Q: What does ML-r2SCAN+rVV10 give for CuAu(101) on a B-terminated CuAl2-type W2B(001) substrate (remark: this method failed a lab check)?
A: The work of separation is 2.9 J/m².